melt-quenched amorphous SiB0.231N1.333 (density 2.589 g/cm³); ML-r2SCAN (remark: a learned potential made the glass); DC dielectric constant 7.8
Hf2TcSi21Te48 [P1]; ML-HSE06; estimated electronic band gap 0.87 eV
TiZr4N4 [C2/m], neutral Vac(N), N-rich limit; ML-r2SCAN; defect formation energy 3.77 eV
Hf3Al8Zn6Ni4 [P-1], (-112) surface plane; ML-r2SCAN; surface energy 1.57 J m-2
BaGe2As2 [P42mc], As vacancy; ML-r2SCAN with HSE06 band edges (remark: further charges may be stable); (0/-) defect level above the top of the valence band 0.25 eV
ZnSe/Si0.0625Ge0.84375Sn0.09375, coherently strained to (001)-oriented Ge0.9Sn0.1; ML-HSE06+SOC (remark: this method failed a lab check); conduction-band offset (Si0.0625Ge0.84375Sn0.09375 minus ZnSe) -0.17 eV
GaP(110) (F-43m)/HfS2(0001) (P-3m1) junction; ML-r2SCAN+rVV10 with HSE06 band edges; valence-band offset (GaP minus HfS2) 1.00 eV
K2GeTe2 [P4/nbm]; ML-HSE06; estimated electronic band gap 1.57 eV